Estimates, from a fitted model

Ba2ZnCu2(SeO)2 (room temperature) — ML-estimated band gap: 2.42 eV
MgGe0.97Si0.03O3 (room temperature) — ML-estimated band gap: 5.33 eV
Mn2Co2O7 (room temperature) — ML-estimated band gap: 1.71 eV
YRbHgS3 (room temperature) — ML-estimated band gap: 3.05 eV
P2SnSr2 (room temperature) — ML-estimated band gap: 1.39 eV
Sn0.6Ge0.4O2 (room temperature) — ML-estimated band gap: 3.89 eV
Na2YSb2S7 (room temperature) — ML-estimated band gap: 2.07 eV
Ir0.8Ru0.2PbO4 (room temperature) — ML-estimated band gap: 0.30 eV